These calculated values have been blurred a little, so none is exact.

For the Ge/Si(111) heterojunction, approximate HSE06 hybrid DFT gives the conduction band discontinuity ΔE_c (positive if higher in Ge) as about 0.4 eV.
The E(solute at interface) − E(solute in bulk Si0.5Ge0.5) that approximate r2SCAN meta-GGA assigns to a substitutional N impurity (Ge or Si site) at the Si0.5Ge0.5-on-Si(110) interface (1.19×10¹⁴/cm²) (remark: another sort of site lies lower; the alloy is an ordered stand-in) is about 0.0 eV.
At the approximate r2SCAN meta-GGA level, the upper limit on E_mig for 3D diffusion for interstitial B diffusion in aluminum nitride (q=+3) is about 2.28 eV.
The complex binding energy (energy released on pairing) for neutral pair from neutral constituents that approximate HSE06 hybrid DFT assigns to C on N's site next to C on N's site in h-BN (P63/mmc) is about -0.39 eV.
With the approximate r²SCAN+rVV10 with HSE06 band edges functional, the n-type Schottky barrier height for Y(0001) on YF3(001) (β-YF3 structure) works out to 2.83 eV.
When the S-Y pair (S_O–Y_Hf) in monoclinic hafnia (P21/c, monoclinic) (remark: a level of S_O–Y_Hf may be missing) is treated with approximate PBE0, the ε(-/+) − E_v is 2.86 eV.
Here the valence band discontinuity ΔE_v (positive if higher in MoTe2) for monolayer PtTeS stacked on monolayer MoTe2 (remark: unreliable, as it has next to no gap; this method failed a lab check: barrier for holes) is given by approximate r²SCAN+rVV10 with HSE06 band edges as 0.8 eV.
Density functional theory with approximate r2SCAN meta-GGA puts the 3D migration barrier for vacancy-assisted diffusion of substitutional Ag on Co sites in fluorite-type cobalt disilicide at 2.56 eV.
[approximate r²SCAN+rVV10] The ideal work of separation for P63/mmc K3Sb(0001) grown on P-3m1 Hf2N2S(0001) is about 0.42 J/m².
What does approximate HSE06 + spin-orbit coupling give for the conduction band discontinuity ΔE_c (positive if higher in Si) of the Si0.75Ge0.25–Si heterointerface, strained to Si (110)? -0.04 eV.
In approximate HSE06 hybrid DFT, the partitioning energy (bulk In0.25Ga0.75N minus bulk GaN) associated with Sc in place of Ga or In at the interface of In0.25Ga0.75N on GaN(0001) (2.85×10¹⁴ per cm²) (remark: a nearly equal site gives another shift) is about -0.1 eV.
The complex binding energy (energy released on pairing) for neutral pair from neutral constituents obtained with approximate HSE06 hybrid DFT for the In-Sn pair (In_Ga–Sn_Ga) in gallium(III) arsenide is about -0.43 eV.
The approximate r²SCAN+rVV10 functional places the ideal work of separation for Na(110) on N-ended Ta2N(−12−11) (ε-Fe2N structure) at 1.11 J/m².
The approximate HSE06 hybrid DFT functional places the valence band discontinuity ΔE_v (positive if higher in GaP) for the GaP/Si(001) interface at about -0.76 eV.
If approximate HSE06 hybrid DFT is used for the Ga-Sn pair (Ga_Zn–Sn_Ga) in IGZO (P2/m, monoclinic, ordered alloy phase), the resulting complex binding energy (energy released on pairing) for neutral pair from neutral constituents is -0.45 eV.
